junction between La0.5Bi0.5Al0.75Sc0.25O3 and YScO3 on a (001) SrTiO3 substrate / an ML model of a dielectric-dependent hybrid with spin–orbit coupling (remark: this method failed a lab check) / conduction band step from La0.5Bi0.5Al0.75Sc0.25O3 to YScO3: 2.35 eV